TlSr₂IrO₆ [P1̄, triclinic], at 300 K / ML-r²SCAN / k_L (no isotope scattering): 1.87 W/mK
BiCrTiO6 [P42nm], at 300 K / ML-r²SCAN+U / k_L (no isotope scattering): 11.2 W/mK
Hf₈Te₇Se₃₂S [C2/m, monoclinic], temperature: 300 / ML-r²SCAN / isotope-pure κ_ph at T = 300 K, averaged over directions (BTE, r2SCAN): 1.37 W/mK
Sr₂LaVO₆ [P312, trigonal] / ML-r²SCAN / isotope-pure κ_ph at T = 300 K, averaged over directions (BTE, r2SCAN): 1.64 W/mK
KPrCdS₃ [R3m, rhombohedral], temperature: 300 / ML-r²SCAN+rVV10 / isotope-pure κ_ph at T = 300 K, averaged over directions (BTE, r2SCAN): 2.05 W/mK
CaSnB₂S₆ [R3̄, rhombohedral], at 300 K / ML-r²SCAN / k_L (no isotope scattering): 3.11 W/mK
SrCrP₂Se₇ [Fddd, orthorhombic], at 300 K / ML-r²SCAN+U / k_L (no isotope scattering): 0.78 W/mK
Cr₃Mo₂O₁₂ [P4̄, tetragonal], at 300 K / ML-r²SCAN / k_L (no isotope scattering): 2.80 W/mK
Ac₃GaO₆ [Cmc2₁, orthorhombic], at 300 K / ML-r²SCAN / k_L (no isotope scattering): 3.3 W/mK
B₅P₃H₂₇N₁₁ [R32, rhombohedral], temperature: 300 / ML-r²SCAN / isotope-pure κ_ph at T = 300 K, averaged over directions (BTE, r2SCAN): 1.65 W/mK
BaYCuSeS2 [Cmcm], at 300 K / ML-r²SCAN / k_L (no isotope scattering): 2.60 W/mK
selenium(VI) oxide [P2₁/c, monoclinic], at 300 K / ML-r²SCAN+rVV10 / k_L (no isotope scattering): 4.3 W/mK
LiAg₂Ga₃Y₄Se₁₂ [P2₁, monoclinic], temperature: 300 / ML-r²SCAN / isotope-pure κ_ph at T = 300 K, averaged over directions (BTE, r2SCAN): 0.57 W/mK
rubidium ditungstate [P1̄, triclinic] / ML-r²SCAN / isotope-pure κ_ph at T = 300 K, averaged over directions (BTE, r2SCAN): 0.87 W/mK
HfVO₄F [C2/m, monoclinic], at 300 K / ML-r²SCAN / k_L (no isotope scattering): 2.90 W/mK
Zn2SnS4 [Pnma] / ML-r²SCAN+rVV10 / isotope-pure κ_ph at T = 300 K, averaged over directions (BTE, r2SCAN): 6.6 W/mK
Na₂RaCoV₂O₈ [P3̄, trigonal], temperature: 300 / ML-r²SCAN / isotope-pure κ_ph at T = 300 K, averaged over directions (BTE, r2SCAN): 1.75 W/mK
CsSO2F [Pnma] / ML-r²SCAN / isotope-pure κ_ph at T = 300 K, averaged over directions (BTE, r2SCAN): 0.59 W/mK
CsKBr₃ [C2/c, monoclinic], at 300 K / ML-r²SCAN+U+rVV10 / k_L (no isotope scattering): 0.313 W/mK
MnScGaSe₄ [Pnma, orthorhombic], at 300 K / ML-r²SCAN / k_L (no isotope scattering): 2.09 W/mK
CsBiMoSe₅ [P3, trigonal], at 300 K / ML-r²SCAN / k_L (no isotope scattering): 0.45 W/mK
CsK₂Ag₃Sb₂ [R3̄m, rhombohedral] / ML-r²SCAN+rVV10 / isotope-pure κ_ph at T = 300 K, averaged over directions (BTE, r2SCAN): 0.77 W/mK
Na₃LaS₃ [R3̄, rhombohedral], temperature: 300 / ML-r²SCAN / isotope-pure κ_ph at T = 300 K, averaged over directions (BTE, r2SCAN): 2.33 W/mK
Na₂AuSb [Cmcm, orthorhombic] / ML-r²SCAN / isotope-pure κ_ph at T = 300 K, averaged over directions (BTE, r2SCAN): 0.92 W/mK
SrP [Pbca], at 300 K / ML-r²SCAN+rVV10 / k_L (no isotope scattering): 3.6 W/mK
MgVP₂O₇ [P1̄, triclinic], at 300 K / ML-r²SCAN+U / k_L (no isotope scattering): 6.5 W/mK
Ba₂CrAlS₅ [P31m, trigonal], at 300 K / ML-r²SCAN+rVV10 / k_L (no isotope scattering): 3.09 W/mK
NaAl₂GeAs [P3m1, trigonal], temperature: 300 / ML-r²SCAN+rVV10 / isotope-pure κ_ph at T = 300 K, averaged over directions (BTE, r2SCAN): 5.8 W/mK
chalcopyrite silver aluminium telluride, at 300 K / ML-r²SCAN+rVV10 / k_L (no isotope scattering): 1.50 W/mK
CaMn₂P₂ [P2₁/m, monoclinic], at 300 K / ML-r²SCAN / k_L (no isotope scattering): 4.9 W/mK
ZnAl2SiN4 [C2], temperature: 300 / ML-r²SCAN / isotope-pure κ_ph at T = 300 K, averaged over directions (BTE, r2SCAN): 66 W/mK
ScGe3S6 [P-1], temperature: 300 / ML-r²SCAN+rVV10 / isotope-pure κ_ph at T = 300 K, averaged over directions (BTE, r2SCAN): 2.54 W/mK